In place of calculations or measurements, all entries below give a machine-learned model's estimate of what the named method would yield. Some random noise has been added.

As for a vacant Si site paired with one Mn atom in place of a host Si atom at nearest-neighbour distance in Si2N2O, the pairing energy (isolated neutral defects minus neutral pair, positive if bound) with surrogate HSE06 comes out at 3.3 eV.
This section concerns wurtzite BeO with Cl occupying one O site sitting right next to an extra Pd atom between lattice sites, whose binding energy (separated minus paired, all defects neutral) in surrogate HSE06 is -0.01 eV.
We report the surrogate HSE06 binding energy (cost of moving the two defects far apart, all species neutral) for one B atom adsorbed on the sheet paired with the Mo adatom at nearest-neighbour distance in monolayer WSe2 as 2.3 eV.
We report the surrogate HSE06 pair binding energy for a complex of an interstitial Al atom and one H atom in place of a host O atom at nearest-neighbour separation in α-Al2O3 (remark: all defects neutral) as 1.3 eV.
Going by surrogate HSE06, the pair stabilization energy (energy saved by combining two neutral defects into a neutral complex) for the nearest-neighbour pair of a single Al interstitial and Li at a site normally held by Ga in GaSb should be about 2.28 eV.
